# Learned estimates of DFT results for known or invented materials (not simulated directly)

| Crystal | Space group | Theory | Result |
|---|---|---|---|
| monoclinic Co₂Mg₃La₄ | P2/m | ML-r2SCAN meta-GGA | cohesive energy 3.42 eV/atom |
| tetragonal Zn₂GeSiAs₄ | I4̄ | ML-r²SCAN+rVV10 | hole mass (in the ab plane) 0.35 m_e |
| tetragonal Ni₂Nb₅Ta | P4̄m2 | ML-r2SCAN meta-GGA | formation energy with spin-orbit coupling -0.10 eV/atom |
| orthorhombic CaCr₂P₄O₁₄ | P2₁2₁2 | ML-r²SCAN+U and HSE06 | strongest infrared line 1000 cm-1 |